Learned estimates of DFT results for possibly hypothetical materials

When tetragonal AsSiTe in P4/nmm, #129 is calculated with ML-r²SCAN+rVV10, the predicted band gap is 0.00 eV.

When a (10-10)-oriented hexagonal V8MoMg2 surface in P63mc, #186 is calculated with ML-DFT (r2SCAN), the work function is 3.85 eV.

When trigonal tin disulfide (0001)/cubic gallium antimonide (110) is calculated with ML-r²SCAN+rVV10 with HSE06 band edges, the valence offset (film less substrate) is -2.15 eV.

We ran ML-DFT (r2SCAN) on tetragonal CaMn8Zn4 in I4/mmm, #139 and found that its shear modulus is 46.0 GPa.